Surrogate-model predictions for materials that may not exist (not simulated directly)

a CuInTe2(110) (I-42d)/Rb2PtS2(011) (Immm) stack was studied in ML-r2SCAN+rVV10 (remark: this method failed a lab check), where its work of interfacial separation equals 0.35 J m⁻².